ML-r2SCAN, from the Fermi surface predicts that Ca3Ir2O7 (space group I4/mmm) has a direction-averaged plasma frequency of 2.78 eV.

ML-r2SCAN and r2SCAN+rVV10 predicts that monoclinic SrP2 (space group P21/c) has an electronic dielectric constant of 8.4.